| Compound | Space group | Case | Theory | Remark | Result |
|---|---|---|---|---|---|
| Al12Nb4S3O21 | No. 4 | - | ML-r2SCAN | - | optical permittivity ε_opt 4.34 |
| a-Si0.3Sb0.06Te0.35S0.29 | - | - | ML-r2SCAN+D3 | a learned potential made the glass | predicted band gap excluding tail states 1.76 eV |
| Sn2SrAs2 | No. 35 | - | ML-r2SCAN+rVV10 | - | shear modulus 24.4 GPa |
| SiGe3 with a Ti0.9P0.1O2.05 overlayer | - | - | ML-r2SCAN with hybrid band edges | a learned potential made the glass; this method failed a lab check | electron barrier height 0.87 eV |
| Ti5Si3(10-10) [P63/mcm] on top of NaBr(100) [Fm-3m] | - | - | ML-r2SCAN+rVV10 | this method failed a lab check | ideal work of separation 0.70 J/m2 |
| Ca3BaNa3 | No. 187 | - | ML-r2SCAN | - | shear modulus 5.3 GPa |
| Ba3PdBi2 | Pnma | - | ML-r2SCAN+rVV10 | - | hole effective mass m_h* 0.57 m₀ |
| Ag2CuTi3S6 | No. 3 | pair of Ti_S and S_Ti antisite defects, charge: 0 | ML-r2SCAN | - | ΔE for site exchange of a nearby atom pair 5.11 eV |
| InRh2S4 | C2/m | - | ML-r2SCAN+rVV10 | - | shear modulus 39.9 GPa |
| C10H12PtV3O6 | No. 2 | - | ML-HSE06 | - | predicted bandgap 2.21 eV |
| YCoSb2 | P4/nmm | neutral Y vacancy, Y-rich | ML-r2SCAN | - | ΔE_f 3.53 eV |
| MgAgLuF6 | No. 102 | - | ML-r2SCAN | - | optical permittivity ε_opt 2.26 |
| SrSi2Ge8As4P12 | No. 137 | - | ML-r2SCAN+rVV10 | - | m_e* 0.48 m₀ |
| KNbO3/NaTa0.25Sb0.75O3 heterojunction, strained to SrTiO3 (001) | - | - | an ML model of a dielectric-dependent hybrid+SOC | this method failed a lab check | CBO (second layer relative to the first layer) 0.76 eV |
| NpThSbN | No. 65 | - | ML-r2SCAN+rVV10 | - | heat of formation -1.42 eV/atom |
| Co2BaO4 | No. 8 | - | ML-r2SCAN | - | hole effective mass m_h* 5.5 m₀ |
| a-Ge0.76Ta0.14La0.1O2.02 | - | - | ML-HSE06 | a learned potential made the glass | predicted band gap including tail states 4.83 eV |
| Ta5B6(111) [Cmmm] on a La2Si2O7(011) [P21/c] substrate | - | - | ML-r2SCAN+rVV10 with HSE06 band edges | this method failed a lab check | Schottky barrier Φ_n 3.38 eV |
| Al3Pd deposited on Al2O3 | - | - | ML-r2SCAN | a learned potential made the glass | work per unit area to separate the interface without relaxation 1.61 J/m2 |
| Ba2Ge2C3 | No. 12 | (001) face | ML-r2SCAN | - | workfunction 2.17 eV |
| Ti2SmSi2 | No. 139 | (103) face | ML-r2SCAN | - | surface energy γ 1.64 J/m2 |
| Th6Cs3B8As8P9 | No. 155 | P vacancy (V_P) | ML-r2SCAN with HSE06 band edges | further charges may be stable | transition level ε(0/+1) measured from the VBM 1.05 eV |
| β-Al1.25In0.5Ga0.25O3/β-In0.25Ga1.75O3 heterojunction, strained to β-In0.25Ga1.75O3 (001) | - | - | an ML model of a dielectric-dependent hybrid+SOC | this method failed a lab check | VBO (first layer relative to the second layer) -0.17 eV |
| AlMgSi10BO24 | No. 1 | - | ML-HSE06 | - | predicted bandgap 6.72 eV |
| Pd8Ir2Ag2CuZn5 | No. 10 | - | ML-r2SCAN | - | intraband plasma frequency 4.38 eV |
| amorphous calcium lutetium oxynitride (Lu/(Ca+Lu) = 0.16, N/(N+O) = 0.2) | - | - | ML-r2SCAN+rVV10 | a learned potential made the glass | material density 3.85 g cm⁻³ |
| Cr16H3CBr8N4 | No. 160 | - | ML-r2SCAN | - | intraband plasma frequency 1.02 eV |
| ZnIrMnTi | No. 216 | (110) face | ML-r2SCAN | - | workfunction 4.44 eV |
| Sn4H8CuTa2O6 | No. 14 | - | ML-r2SCAN+rVV10 | - | bulk elastic modulus 29.4 GPa |
| NbGe | No. 63 | - | ML-r2SCAN | - | room-temperature resistivity 51 μΩ cm |
| Al0.6875Ga0.3125As0.75P0.25/In0.4375Al0.125Ga0.4375P on Al0.3125Ga0.6875P(001) | - | - | ML-HSE06+SOC | this method failed a lab check | CBO (second layer relative to the first layer) 0.18 eV |
| YScO3/BaZrO3 heterojunction, strained to BaZrO3 (001) | - | - | an ML model of a dielectric-dependent hybrid+SOC | this method failed a lab check | CBO (second layer relative to the first layer) -1.05 eV |